Learned estimates of DFT results.

Calculations on monoclinic SrNbPdO₅ (C2/c) with ML-r2SCAN+U yield an estimated lowest direct bandgap of 0.43 eV. With ML-r2SCAN, we obtain for monoclinic copper(II) orthophosphate (Cu₃(PO₄)₂) (P2₁/c) an estimated lowest direct bandgap of 1.31 eV. Calculations on C12H16HgN2O10 (P-1) with ML-HSE06 yield an estimated lowest direct bandgap of 3.72 eV. With ML-r2SCAN+rVV10, we obtain for rhombohedral LaNd₇S₆N₄ (R3̄) (remark: 4f levels left out) an estimated lowest direct bandgap of 1.89 eV. With ML-HSE06, we obtain for KGaMo2O8 (C2/c) an estimated lowest direct bandgap of 5.38 eV. With ML-r2SCAN+U, we obtain for monoclinic dilithium cuprate (Li₂CuO₂) (C2/m) an estimated lowest direct bandgap of 2.12 eV. With ML-HSE06, we obtain for triclinic NaAcP₂S₆ (P1̄) an estimated lowest direct bandgap of 3.92 eV. Calculations on triclinic C₂₀H₂₂MnN₁₂O₄ (P1̄) with ML-r2SCAN+rVV10 yield an estimated lowest direct bandgap of 1.80 eV. With ML-r2SCAN+rVV10, we obtain for hexagonal Cs₃SSe₂ (P6̄2m) an estimated lowest direct bandgap of 1.57 eV. Calculations on triclinic Nd₄C₃O₄ (P1̄) with ML-r2SCAN (remark: 4f levels left out) yield an estimated lowest direct bandgap of 1.58 eV. Calculations on InAsO4 (Cmmm) with ML-r2SCAN yield an estimated lowest direct bandgap of 1.00 eV. Calculations on monoclinic LuNbSe₄ (C2/c) with ML-GW (G₀W₀@r2SCAN) yield an estimated lowest direct bandgap of 1.33 eV.